Surrogate-model predictions

Ca(111)–rhombohedral trifluoride-type AlF3(11−20) interface by ML-predicted r²SCAN+rVV10 (remark: this method failed a lab check: a work of adhesion's change between two substrates) -> work of separation 0.9 J/m²
HfMo2(111)/NbSi2(0001) by ML-predicted r²SCAN+rVV10 -> work of separation 5.1 J/m²